Surrogate-model predictions

* monoclinic HfO2, Li_i–B_Hf complex: surrogate HSE06 (remark: shallow levels aren't counted) transition level below conduction band (+2/+1) 5.3 eV